glassy titanium silicon oxynitride (Si/(Ti+Si) = 0.49, N/(N+O) = 0.39)
functional: an ML model of a learned potential
density: 3.5 g/cm³

glassy silicon yttrium oxynitride (Y/(Si+Y) = 0.38, N/(N+O) = 0.22)
functional: an ML model of a learned potential
density: 3.7 g/cm³